Estimates only: a machine-learned model predicted what each named method would give, and no value below is a calculation or measurement. Some random noise has been added.

The ML-HSE06 hybrid DFT result for the association energy (neutral pair from neutral constituents, energy cost of separating the pair) of an Y–W defect pair (Y_{Si}–W_{Si}) in Si (silicon) is 2.79 eV.
This section concerns interstitial Au next to interstitial Cl in diamond cubic Si (Fd-3m), whose Eb for neutral pair from neutral constituents (isolated defects minus complex) in ML-HSE06 hybrid DFT is 1.05 eV.
This section concerns P(Ge)–N(Si) in zincblende SiGe (an ordered alloy), whose pair binding energy (neutral pair from neutral constituents, energy cost of separating the pair) in ML-HSE06 hybrid DFT is about 1.6 eV.
For reference, the ML-HSE06 hybrid DFT capture energy (drop in energy on adding one neutral interstitial to the neutral cluster) for interstitial Ti added to a cluster of four Sn substituted next to a vacancy in Ge is 1.9 eV.
Result for the Fe–Sc complex (Fe$_{i}$–Sc$_{Ge}$) in zinc-blende Si$_{0.5}$Ge$_{0.5}$ (modeled as an ordered alloy), ML-HSE06 hybrid DFT level, binding energy (positive if they attract) (between neutral defects): 2.28 eV.
Checked the ML-HSE06 hybrid DFT complex binding energy for neutral pair from neutral constituents (> 0 is attractive) for the Mo interstitial complexed with a substitutional Ba impurity in Ge and got 2.1 eV.
For Sn on Ge's site next to interstitial F in diamond-cubic Ge (Fd-3m), the ML-HSE06 hybrid DFT binding energy E<sub>b</sub> (isolated defects minus complex) for neutral pair from neutral constituents is 0.8 eV.
The Eb (energy released on pairing) for neutral defects for a pair made of a substitutional indium impurity at the silicon site and a vanadium interstitial in zinc-blende Si0.5Ge0.5 (compositionally ordered alloy), according to ML-HSE06 hybrid DFT, is about 1.2 eV.
The predicted association energy (positive means attraction) for neutral pair from neutral constituents for the niobium–copper complex (Nb_i–Cu_Si) in zinc-blende Si0.5Ge0.5 (F-43m, an ordered alloy), using ML-HSE06 hybrid DFT, is 1.98 eV.
Modelling a vacant site bordered by two Mg and two In in substitutional positions in Si (remark: all defects neutral) with ML-HSE06 hybrid DFT, one finds that the overall binding energy is 6.57 eV.
System: a single Mn interstitial attached to a complex of one vacancy and one Si on adjoining lattice sites in diamond-cubic Ge; functional: ML-HSE06 hybrid DFT; attachment energy (one extra neutral interstitial joining a neutral cluster, positive if bound): about 4.1 eV.
